ML estimates for materials that may not exist

compound & symmetry & functional & ε_2^inter(0.5 eV) \\
\hline
TiTa3Cu2 & #65 & ML-r2SCAN & 102 \\
CaY2LaS4 & P2/m & ML-r2SCAN & 21.6 \\
Y6In5BRh9O19 & #10 & ML-r2SCAN & 11.7 \\
Mn4CuHgS8 & #63 & ML-r2SCAN & 22.0 \\